{"compound": "ScNiMn", "space_group": "P6_3/mmc", "method": "ML-DFT (r2SCAN)", "ε2 at 3 eV excluding the intraband (Drude) term": 13}
{"compound": "amorphous Hf53Al31Fe16 oxynitride with 50% N", "method": "ML-r²SCAN+rVV10", "remark": "a learned potential made the glass", "average cation CN": 5.2}
{"compound": "TlBaGe2N2", "space_group": "P-3m1", "method": "ML-r²SCAN+rVV10", "E_coh per atom [eV atom⁻¹]": 4.0}
{"compound": "YCd4Pd2", "space_group": "P4_2/mnm", "method": "ML-DFT (r2SCAN)", "ε2 at 1.5 eV excluding the intraband (Drude) term": 21}
{"compound": "Ti(SeO4)2", "space_group": "C2/m", "method": "ML-r²SCAN+rVV10 shifted to the HSE06 gap", "photon energy at which the direct absorption coefficient reaches 1 μm⁻¹ [eV]": 4.5}
{"compound": "Sc3Ni8In", "space_group": "R3m", "method": "ML-DFT (r2SCAN)", "energy of the lowest plasmon mode [eV]": 12}
{"compound": "InBi4MoO12", "space_group": "P4mm", "method": "ML-DFT (r2SCAN)", "bulk modulus B [GPa]": 121}
{"compound": "Ba4Ga2Te2Se5", "space_group": "P-1", "method": "ML-r²SCAN+rVV10", "ZPE [meV atom⁻¹]": 21}
{"compound": "AsH4PdCl3", "space_group": "P-4m2", "method": "ML-r²SCAN shifted to the HSE06 gap", "estimated absorption threshold measured from the band-gap energy [eV]": 0.42}
{"compound": "ScZn2Al3", "space_group": "P6/mmm", "method": "ML-DFT (r2SCAN)", "bulk modulus B [GPa]": 91}
{"compound": "Ba2Rh3Si9", "space_group": "Cmcm", "method": "ML-DFT (r2SCAN)", "resistivity–mean free path product along the worst axis [×10⁻¹⁶ Ω m²]": 62}
{"compound": "Ag2In5", "space_group": "R-3m", "method": "ML-DFT (r2SCAN)", "elastic stiffness constant C11 [GPa]": 69}
{"compound": "Sc2Cu3Ir", "space_group": "C2/c", "method": "ML-DFT (r2SCAN)", "compressional wave velocity [km/s]": 4.7}
{"compound": "Mn3Ni7Co2", "space_group": "I4/mmm", "method": "ML-DFT (r2SCAN)", "universal anisotropy index A^U": 1.2}
{"compound": "CoI2", "space_group": "R-3m", "system": "at 300 K", "method": "ML-r²SCAN+U+rVV10", "specific-heat-weighted anharmonic phonon linewidth in percent of frequency": 3.3}
{"compound": "double perovskite La2MnCrO6", "method": "ML-r²SCAN+U", "⟨ωph⟩ [cm⁻¹]": 325}
{"compound": "Ag3ZnGa", "space_group": "C2/m", "method": "ML-DFT (r2SCAN)", "min. plasma freq. [eV]": 5.8}
{"compound": "MnRu3N", "space_group": "Pm-3m", "method": "ML-DFT (r2SCAN)", "E_coh per atom [eV atom⁻¹]": 5.4}
{"compound": "PtCo7", "space_group": "Fm-3m", "method": "ML-DFT (r2SCAN)", "L* value": 84}
{"compound": "Au3Pd3Al", "space_group": "I-43m", "method": "ML-DFT (r2SCAN)", "R at λ = 633 nm [%]": 62}
{"compound": "Mg5CoP3O16", "space_group": "C2", "method": "ML-r²SCAN+U", "Debye temperature TD [K]": 565}
{"compound": "Li2PtMn3O8", "space_group": "R-3m", "method": "ML-r²SCAN+U", "magnetisation μ0M [T]": 0.70}
{"compound": "Ba5In2Zn3Sn", "space_group": "P-6m2", "method": "ML-DFT (r2SCAN)", "absorption cross section per unit volume of a small sphere in water from 700 to 1350 nm [μm²/μm³]": 5.5}
{"compound": "H26C21S3N10O2", "space_group": "Cm", "method": "ML-r²SCAN + spin-orbit coupling", "spin-splitting energy ΔE (CB) [meV]": 0}